A machine-learned model estimated all of the following values to approximate the stated functional; they are not calculations or measurements. Some random noise has been added.

Entry for Co(0001)/Pt-ended PtCoO2(0001) (delafossite structure) with H impurities at 6.3e14 cm⁻² between film and substrate (remark: not checked against measurements): ML-r2SCAN interfacial work of separation = 3.92 J/m2.
Within the ML-r2SCAN approximation, the interfacial segregation energy (energy at the preferred interface site, taking the semiconductor interior as zero) for Ge occupying one Si site at the plane of contact between NbGe2 and Si(111) (remark: an idealized interface) takes the value about -0.1 eV.
The entry for the Ir(111)/ZrO2(-111) (baddeleyite structure) interface after the addition of 2.3 atoms of N per square nanometre (remark: this method failed a lab check: a work of adhesion's change between two substrates) records the ML-r2SCAN+rVV10 film-substrate work of separation (including relaxation, with the impurity remaining on the surface where it is more stable) as 1.0 J/m2.
The value we adopt for the ML-r2SCAN dopant segregation energy (best interface site relative to the semiconductor interior, negative if the interface is preferred) of Pd at an interstitial site at the Si(110) face beneath a layer of Re (remark: an idealized interface) is about -1.4 eV.
